# Output of a DFT surrogate for materials that may not exist

ML-r2SCAN+rVV10 predicts that orthorhombic LaAuS2(110) [No. 57] (from the bulk band edges) has a VBM depth below vacuum of 5.40 eV.